Formula  Symmetry  Method  Result
tetragonal RbCaAs (001) surface  P4/nmm  an ML model of the study of adsorption in HSE06 (starting from r2SCAN's structures)  HSE06 adsorption energy of O 1.14 eV
tetragonal HfNb₈ (118) surface  I4/mmm  ML-RPBE  carbon adsorption energy calculated with the RPBE functional 0.42 eV